Estimates, from a fitted model

Columns: ML-estimated bulk modulus [GPa]; ML-estimated formation enthalpy [eV/atom]; ML-estimated volume per atom [Å³]
LaAlPd4 130 -0.9 17.72
P2Pt3Se8 22 -0.29 24.5
La3CBr5 32 -1.9 30.6
BHoV2O8 130 -2.9 12.06
As3P2 31 -0.02 21.2
Co0.43Pt1.57 250 -0.06 14.25
La1.7Nd0.3Sn2S7 62 -1.4 23.3
Co5Si3 210 -0.45 11.12
YbOs4Sb12 110 -0.23 23.2
LiCu3(CeO3)2 110 -2.2 12.50
BaVP2O8 61 -2.8 13.18
RbSrF3 43 -3.7 20.1
NaV(TeO3)2 44 -1.7 14.38
Ge15Ru85 (Im-3m, #229) 270 -0.03 13.82
Mo2N3 310 -0.33 10.31
LiMnH2OCl4 18 -1.4 16.97
Fe2Ga2O7Sr (I4/mmm, #139) 120 -2.2 12.87
Dy2Sn2S7 72 -1.4 21.6
GdLuS2 100 -2.3 20.4
CrIn2Fe2O7 180 -1.9 11.50
GdN0.24Pt2.76B0.44 190 -0.9 15.97
Bi2FeSe3Te 32 -0.31 27.0
InCl3 13 -1.4 26.5
K2CoNiO4 65 -1.5 14.72